Estimates from a network trained on simulations for materials that may not exist (not first-principles results):

cubic Bi2Ru2O7(111) deposited on cubic HfO2(111) / ML-r2SCAN+rVV10 with HSE06 band edges (remark: this method failed a lab check) / φBn: 2.55 eV